Learned estimates of DFT results for possibly hypothetical materials (not simulated directly)

interface of SiGe (90.625% Ge) with InAlP (37.5% In), coherently strained to (001)-oriented Si$_{0.75}$Ge$_{0.25}$; ML-HSE06 with spin–orbit coupling (remark: this method failed a lab check); ΔE$_{c}$ (In$_{0.375}$Al$_{0.625}$P relative to Si$_{0.09375}$Ge$_{0.90625}$) -0.15 eV